Learned estimates of DFT results

Calculations on the (001) surface of Mg2Mn2ZnCdTe6 (space group P-42m) (from the bulk band edges) with ML-r2SCAN+rVV10 yield an ionization energy of 6.24 eV.
With ML-r2SCAN+U, we obtain for the (10-1) surface of Sn6SiO8 (space group P21) (from the bulk band edges) an ionization energy of 5.17 eV.
Calculations on LuCsS2(0001) (space group #166) (from the bulk band edges) with ML-r2SCAN+rVV10 yield an ionization energy of 1.77 eV.
Calculations on Ni9Mn14O29(010) (space group #15) (from the bulk band edges) with ML-r2SCAN+U yield an ionization energy of 4.84 eV.
Calculations on the (130) surface of SnC4S7 (space group Pmn21) (from the bulk band edges) with ML-DFT-HSE06 yield an ionization energy of 6.06 eV.
Calculations on the (110) surface of Ag3(CO3)2(C3) (space group Cmc21) (from the bulk band edges) with ML-DFT-HSE06 yield an ionization energy of 6.37 eV.
With ML-DFT-HSE06, we obtain for the (120) surface of Ba2DyTaO6 (space group I4/m) (from the bulk band edges) (remark: 4f levels left out) an ionization energy of 5.60 eV.
With ML-r2SCAN+rVV10, we obtain for the (116) surface of AgIn2PS2 (space group I-4m2) (from the bulk band edges) an ionization energy of 5.50 eV.
Calculations on ScCuSe2(11-20) (space group #160) (from the bulk band edges) with ML-DFT-HSE06 yield an ionization energy of 5.26 eV.
Calculations on MgSi2PbO6(105) (space group #107) (from the bulk band edges) with ML-r2SCAN+rVV10 yield an ionization energy of 7.04 eV.
With ML-DFT-r2SCAN, we obtain for triclinic NbRbO3(01-3) (from the bulk band edges) an ionization energy of 5.60 eV.
With ML-DFT-r2SCAN, we obtain for BaKAsO4(101) (space group #62) (from the bulk band edges) an ionization energy of 5.76 eV.
Calculations on Ge3ZnO4(01-15) (space group #166) (from the bulk band edges) with ML-DFT-r2SCAN yield an ionization energy of 5.12 eV.
With ML-DFT-r2SCAN, we obtain for Sr2LiAtO6(40-3) (space group #12) (from the bulk band edges) an ionization energy of 6.62 eV.
With ML-DFT-r2SCAN, we obtain for BaGa2O7Au2(10-14) (space group #155) (from the bulk band edges) an ionization energy of 6.60 eV.
Calculations on Mg3LaSr3Sb2As7(100) (space group #198) (from the bulk band edges) with ML-DFT-HSE06 yield an ionization energy of 4.48 eV.